Estimated by a model fitted to DFT

tin dioxide (P42/mnm), S interstitial migration, rutile, neutral charge state | ML-r2SCAN | migration barrier: 0.83 eV
indium phosphide, Mn interstitial migration, 1+ charge state | ML-r2SCAN | migration barrier: 0.66 eV
NiSi (Pnma), Sb migration by the vacancy mechanism, orthorhombic, on Ni's site, paired with a vacancy of Ni | ML-r2SCAN | migration barrier: 2.4 eV
magnesium oxide, vacancy-mediated I diffusion on the O sublattice, 3+ charge state | estimated r2SCAN | migration barrier: 2.96 eV
silicon carbide (F-43m), vacancy-mediated Y diffusion on the Si sublattice, 3C, 3+ charge state | ML-predicted r2SCAN | migration barrier: 5.23 eV
SiGe (F-43m), Cr migration by the interstitial mechanism, ordered zinc-blende, charge 0 | ML-predicted HSE06 | migration barrier: 0.85 eV
gallium phosphide, vacancy-mediated Si diffusion on the P sublattice, 2+ charge state | ML-predicted HSE06 | migration barrier: 2.48 eV
gallium oxide (C2/m), vanadium interstitial migration, β-phase, 1+ charge state | ML-r2SCAN | migration barrier: 0.68 eV
alumina (C2/m), vacancy-mediated Ag diffusion on the Al sublattice, θ-phase, 4- charge state | ML-HSE06 | migration barrier: 2.36 eV
AlAs (F-43m), Re migration by the interstitial mechanism, zinc-blende, charge +1 | ML-estimated HSE06 | migration barrier: 1.46 eV
silicon nitride (P63/m), Pd interstitial migration, β-phase, 1+ charge state | surrogate r2SCAN | migration barrier: 0.28 eV
beryllium oxide (P63mc), Sb interstitial migration, wurtzite, 1- charge state | surrogate HSE06 | migration barrier: 1.33 eV
germanium dioxide (P42/mnm), In interstitial migration, rutile, 1+ charge state | ML-predicted r2SCAN | migration barrier: 0.74 eV
carbon (Fd-3m), Pt interstitial migration, diamond-cubic, 2+ charge state | ML-estimated r2SCAN | migration barrier: 4.47 eV
cuprous oxide (Pn-3m), B interstitial migration, cuprite, 3+ charge state | surrogate r2SCAN | migration barrier: 0.98 eV
LaAlO3 (R-3c), Hf migration by the interstitial mechanism, rhombohedral, charge +4 | ML-estimated HSE06 | migration barrier: 2.71 eV
ZnO (P63mc), Ti migration by the vacancy mechanism, wurtzite, on Zn's site, paired with a vacancy of Zn, charge -1 | ML-estimated r2SCAN | migration barrier: 1.39 eV
zinc sulfide (F-43m), vacancy-mediated Mo diffusion on the Zn sublattice, zinc-blende, 2- charge state | ML-predicted HSE06 | migration barrier: 1.65 eV
hafnium oxide (Pca21), Mg interstitial migration, polar orthorhombic, neutral charge state | ML-estimated r2SCAN | migration barrier: 1.9 eV
tantalum nitride (P-6m2), vacancy-mediated Al diffusion on the N sublattice, WC-type | ML-r2SCAN | migration barrier: 5.01 eV
boron arsenide (F-43m), Ge interstitial migration, zinc-blende, 1+ charge state | ML-HSE06 | migration barrier: 1.75 eV
indium oxide (Ia-3), vacancy-mediated P diffusion on the O sublattice, bixbyite, 1+ charge state | ML-predicted r2SCAN | migration barrier: 2.34 eV
gallium arsenide, Hf interstitial migration, 1+ charge state | ML-HSE06 | migration barrier: 2.04 eV
cadmium telluride, Br interstitial migration, 1- charge state | ML-estimated HSE06 | migration barrier: 0.84 eV